At the ML-r²SCAN+D4 level, the tantalum platinum selenide Ta2PtSe7 (No. 12) shows an estimated energy band gap of 0.00 eV.